A fitted model's guesses for real and hypothetical materials (not simulated directly):

amorphous Ge0.43As0.21Te0.21Se0.15 by ML-r2SCAN+rVV10 (remark: a learned potential made the glass) => formation energy 0.03 eV/atom
BaMn4O9 [Pmmn], Ba vacancy, in the growth that favours it most by ML-r2SCAN with HSE06 band edges (remark: further charges may be stable) => formation energy with Fermi level in mid gap 2.71 eV
sodium lutetium fluoride [I4_1/a, tetragonal] by ML-r2SCAN0 => static permittivity 8.4
βII-lithium zinc silicate by ML-r2SCAN+U (remark: without LO-TO splitting) => top optical phonon 927 cm⁻¹
amorphous Hf0.57Ta0.2Zr0.15Al0.08O2.06 by ML-r2SCAN+rVV10 (remark: a learned potential made the glass) => density 8.23 g/cm³
OsMn7O12 [Im-3, cubic] by ML-HSE06 hybrid DFT => estimated band gap 0.09 eV
amorphous Zn43Mo29Sb28 oxide by ML-r2SCAN+rVV10 (remark: a learned potential made the glass) => Young's modulus 69 GPa
β-AlIn0.5Ga0.5O3/β-Al0.75Ga1.25O3 on β-Al0.5In0.25Ga1.25O3(001) by an ML model of a dielectric-dependent hybrid with spin–orbit coupling (remark: this method failed a lab check) => hole barrier from the first layer into the second 0.07 eV
Ti2Ir3Al [P-4m2, tetragonal] by ML-r2SCAN meta-GGA => plasma frequency 3.96 eV
Na (110)/ilmenite-type ZnTiO3 (0001) interface by ML-r2SCAN+rVV10 with HSE06 band edges => electron barrier 0.77 eV
Na5Y4Si4O17 [I-4], Ga on Y's site, in the growth that favours it most by ML-r2SCAN with HSE06 band edges (remark: further charges may be stable) => formation energy with Fermi level in mid gap 1.48 eV
ErAl3N4 [P2/c, monoclinic] by ML-r2SCAN meta-GGA => shear modulus 118 GPa
POSe3 [R-3, rhombohedral] by ML-HSE06 hybrid DFT => estimated band gap 2.16 eV
ScZrNa2As3 [P2_1/m, monoclinic] by ML-r2SCAN meta-GGA => shear modulus 31.1 GPa
AlCrO3 [Pnma, orthorhombic] by ML-r2SCAN+U and HSE06 => electronic permittivity 4.14
Co13Si3 (210) surface [Pm-3m, cubic] by ML-r2SCAN meta-GGA => surface energy 2.41 J/m²